Machine-learning estimates for materials that may not exist (not simulated directly)

We ran ML-r2SCAN on MgFeAlSbTe3 (Cm) (at 300 K) and found that its tunnelling percent of conductivity is 1.7.
We ran ML-r²SCAN+rVV10 on K$_2$RbLuCl$_6$ (R3) and found that its distance to the next conduction band is 0.41 eV.
We ran ML-r2SCAN on Sr$_2$Ni$_2$ZnIn$_3$ (Cm) and found that its resistivity times mean free path along worst axis is 27.6 ×10⁻¹⁶ Ω m².
We ran ML-r²SCAN+U shifted to the HSE06 gap on manganese sulfate (MnSO$_4$) (Cmcm) and found that its refractive index at long wavelengths is 1.66.
When a neutral Mg vacancy in Mg2Ni3Sb (R-3m) (Mg-rich) is calculated with ML-r2SCAN, the unrelaxed formation energy is 1.92 eV.
We ran ML-r2SCAN on MnCoRhPd (Pmmm) and found that its spin polarisation at Fermi level is -31 %.
We ran ML-r²SCAN+rVV10 with HSE06 band edges on bixbyite Ho$_2$O$_3$(110)/cubic CsH(100) (remark: 4f levels left out) and found that its conduction offset (film less substrate) is 1.23 eV.
When the AlGaAs (Al content 31.25%)–InAlAs (In content 43.75%) heterointerface, pseudomorphic on Al$_{0.75}$Ga$_{0.25}$As(110) is calculated with ML-HSE06 with spin–orbit coupling, the estimated second layer's gap is 1.47 eV.